Estimates, from a fitted model

For each compound: ML-estimated elastic modulus [GPa]; ML-estimated melting temperature [K]
FeNbS₄: 78 1400
B6La0.21Nd0.79: 270 2900
Fe₃B₀.₉Al₀.₁: 230 1600
Ta₀.₃Ti₀.₇B₂: 601 3400
Ti0.8W0.2C: 502 3200
NbHo₃Se₇: 90 1700
GdLaGe: 79 1900
Cr0.9Sb0.1C: 320 2000
PtTi₂C: 260 2300
W₂Dy: 170 2500
HfZrMo₀.₀₃W₀.₉₇C₃: 450 3200
LiKO: 51 1100
Al₀.₈Co₆.₃₂W₀.₃₅₂Mo₀.₅₂₈ (space group Pm-3m): 250 1500
Sb₁₀O₃: 58 800
Er2P2PtO10: 140 1600
SrGe₂H₆O₈: 63 900
In1.95Sc0.05O3: 170 2100
C12Ni12Br3N8: 73 1100
Cr₂Gd₂Si₃: 160 1700
MnSr₃N₃H: 90 1300
Si₀.₉₄Sn₀.₀₆ (space group Fd-3m): 140 1400
CoB₂: 340 1700
Ti₀.₃₆Ta₀.₃₉₅₆Hf₀.₀₃₄₄V₀.₂₁C: 500 3000
YV2: 57 1500